Estimates for ideal, clean interfaces

surrogate r2SCAN+rVV10 gives a KZnF$_3$(100) [Pm$\bar{3}$m]/SrCN$_2$(01$\bar{1}$2) [R$\bar{3}$m] junction an ideal work of separation of 1.15 J/m2. surrogate r2SCAN+rVV10 gives P63/mmc Zn(0001) on P63/mmc Mo2GaC(10-10) an ideal work of separation of 1.77 J/m2. surrogate r2SCAN+rVV10 gives P6/mmm YSi2(10-11) on P-3m1 Pr2O2Se(0001) (remark: this method failed a lab check: work of separation) an ideal work of separation of 0.99 J/m2. surrogate r2SCAN+rVV10 gives a Zn(0001) [P6$_3$/mmc]/VTc(111) [Pm$\bar{3}$m] junction an ideal work of separation of 3.68 J/m2.